Machine-learning estimates, not calculations

## 2H-MoS2 (P63/mmc), B on Mo's site next to Ge on Mo's site
ML-predicted HSE06 results
Fermi-level-dependent binding energy at the valence band's top: 0.41 eV

## bulk 2H-WSe2, Re on W's site next to Ta on W's site
ML-predicted HSE06 results
pair binding energy (Re_W(+1) + Ta_W(-1) → Re_W–Ta_W(0)): 0.37 eV

## beta-Ga2O3, Y atom occupying a Ga site beside C substituting for O
ML-HSE06 results
equilibrium binding energy at the host's own trapped hole's level: -0.73 eV

## 4H-SiC (P63mc), Pt_C-Cu_i complex
ML-estimated HSE06 results
binding energy (positive if they attract) (Pt_C(-1) + Cu_i(+1) → Pt_C–Cu_i(0)): 1.34 eV

## hexagonal La2O3, complex of a Fe atom occupying a La site and Zr in place of one La atom
estimated HSE06 results
binding energy (positive if they attract) (between neutral defects): 2.4 eV

## fluorite CeO2, As_O-Mo_Ce pair
estimated HSE06 results
charge-neutral pair binding energy: 2.15 eV

## wurtzite AlN, lutetium substituting for aluminum paired with the nitrogen vacancy
ML-estimated HSE06 results
binding energy of the complex formed via Lu_Al(0) + v_N(+2) → Lu_Al–v_N(+2): 0.99 eV

## germanium, interstitial nickel paired with an O_i interstitial
surrogate HSE06 results
energy lowering upon pairing, Ni_i(0) + O_i(0) → Ni_i–O_i(0): 0.37 eV

## alpha-quartz SiO2, F_O-Na_Si complex
ML-estimated HSE06 results
energy gain upon F_O(+1) + Na_Si(+1) → F_O–Na_Si(+2): 1.58 eV

## C (Fd-3m), F_C-F_C complex
ML-estimated HSE06 results
binding energy (positive if they attract) (between neutral defects): 7.08 eV

## silicon, interstitial Si adjacent to Mn at an interstitial site
ML-estimated HSE06 results
binding energy (positive if they attract) (between neutral defects): 2.36 eV

## monoclinic ZrO2, As atom occupying an O site next to a Na_i interstitial
surrogate HSE06 results
binding energy for E_F pinned at mid-gap: 0.48 eV